Please note that all values here are machine-learned estimates of the indicated method's results, not actual calculations or measurements. Some random noise has been added.

Applied to In(101) bonded to sinoite-type Si2N2O(010) with an amount of C equivalent to 0.56 ML in between (remark: this method failed its lab check), ML-estimated r2SCAN+rVV10 gives the relaxed separation work as about 0.4 J/m².
ML-estimated HSE06 predicts the binding energy for P occupying one Si site directly beside Pd substituting for Si in silicon (remark: all defects neutral) to be 1.8 eV.
Next is the Pt_i defect at an interface site in the amorphous La0.8Si0.2O1.6/Si(001) stack (remark: an idealized interface; a learned potential made the glass), where ML-estimated r2SCAN puts the bulk-to-interface segregation energy at about -0.9 eV.
Property: work of separation (relaxed separated slabs minus the joined interface, per unit area, with the impurity on its preferred side); system: Sn(100) bonded to Nb2O5(111) (B-type pentoxide structure) with an amount of Zr equivalent to 0.60 ML in between (remark: not checked against measurements); ML-estimated r2SCAN value: about 1.3 J/m².
The table lists the ML-estimated r2SCAN best-site segregation energy (interface minus semiconductor interior) for an extra Al atom between lattice sites in the interfacial region of ErSi/SiGe(001) (remark: an idealized interface) as -2.5 eV.
With exchange and correlation described by ML-estimated r2SCAN, the interface segregation energy (lowest-energy interface site minus semiconductor bulk site) for the Cr3Ga/Si(001) interface with a single Zr interstitial (remark: an idealized interface) is -2.4 eV.
Here the defect-defect binding energy for SiGe, ordered as zinc blende (the real alloy is random) containing O occupying one Si site and the P_Ge substitutional defect as nearest neighbours (remark: all defects neutral) is given by ML-estimated HSE06 as 1.28 eV.
For reference, the ML-estimated HSE06 pair dissociation energy (energy needed to split the neutral pair into isolated neutral defects) for one Zr atom adsorbed on the sheet and an extra Ru atom on the monolayer side by side in monolayer MoS2 is 2.0 eV.
Going by ML-estimated HSE06, the association energy (energy released on pairing, with all species neutral) for the nearest-neighbour configuration of the Be-on-Ge substitution and Co on the Si sublattice in SiGe should be about 0.5 eV.
When the 1NN complex of interstitial Hf with substitutional P on the S site in bulk 2H-WS2 is treated with ML-estimated HSE06, the pair binding energy (energy of the isolated neutral defects minus that of the neutral pair) is 2.01 eV.
Result for a single Sc interstitial adjacent to substitutional Te on the O site in CeO2, ML-estimated HSE06 level, binding energy (drop in energy from two distant neutral defects to one neutral pair): about -0.3 eV.
We consider a single P atom replacing Si where WSi2 meets SiGe(110) (remark: an idealized interface), for which the ML-estimated r2SCAN dopant segregation energy (best interface site relative to the semiconductor interior, negative if the interface is preferred) is -0.9 eV.
Note that the ML-estimated HSE06 interstitial trapping energy for Ge (Fd-3m) containing one vanadium atom in an interstitial position attached to a vacancy decorated with one Ga on adjacent substitutional sites (remark: all defects neutral) is 3.20 eV.
